Estimated by a model fitted to DFT

We ran surrogate r2SCAN+rVV10 on P21/c Co2Al9(101) on Cmcm YSi(001) and found that its interface separation energy is 2.43 J m-2.